Rough figures, taken from calculations and perturbed at random.

System: interfacial Be occupying Ga or In lattice sites in the In₀.₅Ga₀.₅As/InP(001) heterostructure (impurity sheet density 1.43×10¹⁴ cm⁻²); functional: approximate r2SCAN; solute energy within In₀.₅Ga₀.₅As referenced to that within InP: about -0.2 eV.
Next is Pt migration by the vacancy mechanism in Nb (Im-3m, bcc, on Nb's site, paired with a vacancy of Nb), where approximate r2SCAN puts the Q_d at 3.95 eV.
For the E_bind (neutral defects, energy released on pairing) for the F-F pair (F_O–F_O) in rutile TiO₂ (P4₂/mnm, tetragonal) (remark: sensitive to the host's soft mode), the approximate HSE06 value is -0.25 eV.
Going by approximate r2SCAN, the energy of the substitutional solute in the first atomic layer on the Si side, relative to the primary interface site for an interfacial Sb_Ge or Sb_Si defect in the Ge/Si(110) heterostructure (impurity sheet density 1.59×10¹⁴ cm⁻²) should be 0.0 eV.
We consider the TiN (110)/monolayer Bi₂Se₃ junction (remark: the sheet didn't stay whole; this method failed a lab check: a barrier's change between two contacts, against spectra), for which the approximate r²SCAN+rVV10 with HSE06 band edges Schottky barrier height for holes is about 1.32 eV.
The short answer is that the approximate r²SCAN (Ansatz, on a learned potential's structure, grain ang: 13, mesh ang: 32, relaxed ang: 9) per-defect segregation energy for the Σ13(134) Ir grain boundary co-doped with C in interstitial position 3, F on the open Ir site and N on the tight Ir site is -1.73 eV.
